# Values estimated by a neural network (not calculations)

When the Pm-3m ScRh₃ (100)/Fm-3m VN (100) interface, lattice match 2 is calculated with ML-r²SCAN+rVV10, the Φ(ScRh₃) − Φ(VN) is 1.09 eV. When Sb replacing Ge in Zn₂GeS₄ [#82] is calculated with ML-DD-RSH-CAM (remark: further charges may be stable), the (0/−) defect level below the bottom of the conduction band is 1.25 eV. We ran ML-r²SCAN on HfNi₄Ir₂ [#12] and found that its characteristic Debye temperature Θ is 368 K. When Rb₃LiIrO₄ [#15] is calculated with ML-r²SCAN, the cell volume per atom is 18.6 Å³ per atom. We ran ML-r²SCAN on ordered Sr₀.₂₅Ba₀.₇₅Ir [#123] and found that its second-order elastic constant C11 is 108 GPa. When BaSrFeWO₆ [#160] is calculated with ML-r²SCAN+U shifted to the HSE06 gap, the refractive index in the long-wavelength limit is 2.23. When CrTaMgCo [#99] is calculated with ML-r²SCAN, the interband part of Im ε(ω) at a photon energy of 0.75 eV is 28.4. When Cd2HgTe3 [Cc] is calculated with ML-r²SCAN+rVV10, the highest long-wavelength LO phonon frequency ωLO is 161 cm⁻¹. We ran ML-r²SCAN shifted to the HSE06 gap on KSmP₂Se₆ [#4] and found that its RI at 589 nm is 2.72. We ran ML-r²SCAN+rVV10 on TiTeW₃S₈ [#160] and found that its ratio of bulk modulus to shear modulus is 1.53. We ran ML-r²SCAN+U on Cs₃WF₇ [#127] and found that its mh* (∥ c) is 14.5 m0. When ordered Ga₀.₆Al₀.₄ [#187] is calculated with ML-r²SCAN, the cohesion energy calculated with SO coupling is 3.00 eV/atom.